According to ML-DFT-r2SCAN, ordered Mg3In0.75Ga0.25 (P4/mmm) has a ⟨ε_2^inter⟩ (800–2500 nm) of 42.